Surrogate-model predictions:

monoclinic Lu2O2(O2) in No. 14 / ML-r2SCAN / ε_∞: 4.1
monoclinic Hf2Ta4TlIn2Se12 in No. 6, (0 0 1) face / ML-r2SCAN+rVV10 / E_vac − E_F: 4.2 eV